A fitted model's guesses for real and hypothetical materials (not calculations):

Q: What does ML-r2SCAN, quasi-harmonic to first order give for ordered Li0.8Na0.2F (R-3m)?
A: The mean linear thermal expansion at 300 K by r2SCAN is 31.6 10⁻⁶/K.

Task: estimate the ML-HSE06 result for PbGa2Al2O7 (C2/c) (remark: without LO-TO splitting).
Answer: highest zone-center phonon 925 cm⁻¹

Q: What does ML-r2SCAN+rVV10 give for a-Zn0.62W0.18In0.11Ge0.09O1.505 (remark: a learned potential made the glass)?
A: The formation energy is -1.81 eV/atom.

Q: What does ML-HSE06 give for Ba2Sr4CaZr5Pt2O21 (C2/c)?
A: The electronic permittivity is 4.40.

Q: What does ML-r2SCAN give for the (10-11) surface of Sr6YAl(BO3)6 (R-3)?
A: The ionization energy is 5.36 eV.

Q: What does ML-HSE06 with spin–orbit coupling give for the interface of Ga0.25In0.75As with AlSb0.25As0.75 on a (001) GaAs substrate (remark: this method failed a lab check)?
A: The hole barrier from the first layer into the second is 0.31 eV.

Task: estimate the ML-r2SCAN result for crystalline W3Zn/amorphous ZrO2, with 4.5 interfacial O atoms per nm² (remark: a learned potential made the glass).
Answer: unrelaxed work of separation 3.30 J/m²

Task: estimate the ML-HSE06 with spin–orbit coupling result for the interface of InAs with In0.0625Al0.9375As0.3125Sb0.6875 on a (001) In0.25Al0.75Sb substrate (remark: this method failed a lab check).
Answer: electron barrier from the first layer into the second 1.20 eV

Q: What does ML-r2SCAN give for a-Ge8S56Si36 (remark: a learned potential made the glass)?
A: The static dielectric constant is 6.57.

Q: What does ML-r2SCAN+rVV10 with HSE06 band edges give for tetragonal InGaP2(100) [zincblende (110)] with a trigonal La2O3(0001) overlayer?
A: The valence offset (film less substrate) is -2.40 eV.

Task: estimate the ML-r2SCAN result for Ti4GeN2 (Cmcm).
Answer: shear modulus 112 GPa

Q: What does ML-r2SCAN give for SnGeTe3 (P-31m)?
A: The bulk modulus is 19.5 GPa.